{"compound": "Ca₈Nb₂ZnPbO₁₅", "space_group": "Cmc2₁", "method": "ML-DFT (r2SCAN)", "static dielectric constant ε0": 23.2}
{"compound": "W3Se2S4", "space_group": "P-6m2", "system": "W vacancy, in the growth that favours it most", "method": "ML-r²SCAN+rVV10 with HSE06 band edges", "remark": "further charges may be stable", "defect formation energy at mid-gap [eV]": 3.65}
{"compound": "amorphous La70Al18P12 oxide", "method": "ML-DFT (r2SCAN)", "remark": "a learned potential made the glass", "predicted bandgap energy with band tails included [eV]": 4.10}
{"compound": "keutschite (AgCu₂AsS₄)", "system": "Se replacing As", "method": "ML-hybrid DFT (HSE06)", "remark": "further charges may be stable", "(+/0) charge transition level above the VBM [eV]": 0.60}
{"compound": "a-SiSbTeSe (atomic ratio Si:Sb:Te:Se = 10:3:76:11)", "method": "ML-hybrid DFT (HSE06)", "remark": "a learned potential made the glass", "predicted electronic band gap ignoring tail states [eV]": 1.35}
{"compound": "Ga (elemental gallium)", "space_group": "R3̄m", "system": "dilute Ba solute", "method": "ML-r²SCAN+rVV10", "impurity solution energy relative to its pure element [eV]": 1.31}
{"compound": "TiNi₁₄Zn", "space_group": "P4/mmm", "system": "(101) face", "method": "ML-DFT (r2SCAN)", "work function [eV]": 4.57}
{"compound": "Tm₅Te₈", "space_group": "C2/m", "system": "(111̄) face", "method": "ML-r²SCAN+rVV10", "work function [eV]": 5.53}